Task: estimate the ML-r2SCAN with HSE06 band edges result for a vacancy on the Ga sublattice in Al3GaN4 in Cm (remark: further charges may be stable).
Answer: E(+1/0) - E_VBM 1.48 eV

Task: estimate the ML-r2SCAN with HSE06 band edges result for substitutional P on the C site in Sc4C3 in I-43d (remark: further charges may be stable).
Answer: E(+1/0) - E_VBM 0.98 eV

Q: What does ML-HSE06 hybrid DFT give for Fe on Cu's site in SrCu2Se2 in P-3m1 (remark: further charges may be stable)?
A: The E(+1/0) - E_VBM is 0.93 eV.

Task: estimate the ML-PBE0 result for substitutional Cu on the Al site in aluminum oxide (Al2O3) in R-3c (remark: further charges may be stable).
Answer: E(+1/0) - E_VBM 0.90 eV

Task: estimate the ML-HSE06 hybrid DFT result for substitutional I on the O site in Sr3Ga2O6 in I4/mmm (remark: further charges may be stable).
Answer: E(+1/0) - E_VBM 2.78 eV

Q: What does ML-r2SCAN with HSE06 band edges give for substitutional Mn on the Al site in strontium dialuminate (SrAl4O7) in C222 (remark: further charges may be stable)?
A: The E(+1/0) - E_VBM is 2.30 eV.

Q: What does ML-r2SCAN with HSE06 band edges give for substitutional As on the Se site in HgRh2Se4 in Fd-3m (remark: further charges may be stable)?
A: The E(+1/0) - E_VBM is 0.26 eV.

Q: What does ML-r2SCAN with HSE06 band edges give for a Cr-on-Al antisite defect in Al2Cr4Se9 in P-3c1 (remark: further charges may be stable)?
A: The E(+1/0) - E_VBM is 0.02 eV.